# Values estimated by a neural network for real and hypothetical materials (not first-principles results)

Calculations on the point defect V_Ti in TiSn3O8 (P-1, No. 2) (in the growth regime where the defect forms most readily) with ML-r2SCAN with HSE06 band edges (remark: further charges may be stable) yield a formation energy with Fermi level in mid gap of 7.67 eV. With ML-r2SCAN with HSE06 band edges, we obtain for the point defect Cs_Ba in Sc2La2BaO7 (P42/mnm, No. 136) (in the growth regime where the defect forms most readily) (remark: further charges may be stable) a formation energy with Fermi level in mid gap of -0.15 eV. Calculations on the point defect Cl_i in Al2Cu2TeS3 (C2, No. 5) (in the growth regime where the defect forms most readily) with ML-r2SCAN with HSE06 band edges (remark: further charges may be stable) yield a formation energy with Fermi level in mid gap of 2.81 eV. With ML-r2SCAN with HSE06 band edges, we obtain for the point defect V_O in CaSO4·H2O (C2/c, No. 15) (in the growth regime where the defect forms most readily) (remark: further charges may be stable) a formation energy with Fermi level in mid gap of 1.63 eV. With ML-r2SCAN with HSE06 band edges, we obtain for the point defect V_O in Bi2Sr2O5 (P21/m, No. 11) (in the growth regime where the defect forms most readily) (remark: further charges may be stable) a formation energy with Fermi level in mid gap of 0.84 eV. With ML-r2SCAN+rVV10 with HSE06 band edges, we obtain for Ru on Ge's site in GeSe2 (Fdd2) (in the growth that favours it most) (remark: further charges may be stable) a formation energy with Fermi level in mid gap of 1.95 eV. Calculations on Er vacancy in Na3Er2InS6 (C2/m) (in the growth that favours it most) with ML-r2SCAN+rVV10 with HSE06 band edges (remark: further charges may be stable) yield a formation energy with Fermi level in mid gap of 2.04 eV. Calculations on the point defect Zr_Sc in ScZn3N3 (R-3m, No. 166) with an ML model of the study of a defect (r2SCAN, against HSE06's band edges) (remark: further charges may be stable) yield a defect's formation energy in mid-gap, under the growth that favours it of -0.09 eV. Calculations on the point defect Ca_Mg in ordered Mg0.75Hg0.25S (P-43m, No. 215) with an ML model of the study of a defect (r2SCAN, against HSE06's band edges) (remark: further charges may be stable) yield a defect's formation energy in mid-gap, under the growth that favours it of 0.70 eV. Calculations on the point defect Ga_Ge in Al6Ge5 (R-3c, No. 167) (in the growth regime where the defect forms most readily) with ML-r2SCAN with HSE06 band edges (remark: further charges may be stable) yield a formation energy with Fermi level in mid gap of 0.23 eV. Calculations on the point defect H_i in AlSr2AgTe4 (I-42m, No. 121) (in the growth regime where the defect forms most readily) with ML-r2SCAN+rVV10 with HSE06 band edges (remark: further charges may be stable) yield a formation energy with Fermi level in mid gap of 1.65 eV. With ML-r2SCAN with HSE06 band edges, we obtain for the point defect Zr_Pr in PrNaO2 (P21/c, No. 14) (in the growth regime where the defect forms most readily) (remark: further charges may be stable) a formation energy with Fermi level in mid gap of -0.50 eV.